## amorphous Al41Si31Sc28 oxide
ML-DFT-HSE06 results
remark: a learned potential made the glass
predicted gap with tail states: 5.5 eV

## Si₁₅.₁Ta₁₁.₂Al₈.₈O₅₁.₉N₁₃ glass
ML-DFT-r2SCAN results
remark: a learned potential made the glass
predicted gap with tail states: 2.8 eV

## amorphous Si75Mg25 oxide
ML-DFT-r2SCAN results
remark: a learned potential made the glass
predicted gap with tail states: 4.5 eV

## Sb₃S₇ glass
ML-DFT-HSE06 results
remark: a learned potential made the glass
predicted gap without tail states: 1.9 eV

## amorphous Al-Y-Ti-Si-O (cation ratio Al:Y:Ti:Si = 55:17:14:14)
ML-DFT-HSE06 results
remark: a learned potential made the glass
predicted gap with tail states: 4.7 eV

## SiSbTeS glass (atomic ratio Si:Sb:Te:S = 16:32:39:13)
ML-DFT-HSE06 results
remark: a learned potential made the glass
predicted gap without tail states: 1.6 eV

## AsSe glass (atomic ratio As:Se = 17:83)
ML-DFT-HSE06 results
remark: a learned potential made the glass
predicted gap without tail states: 2.2 eV

## amorphous As60Sc27La13 oxide
ML-DFT-r2SCAN results
remark: a learned potential made the glass
predicted gap with tail states: 3.7 eV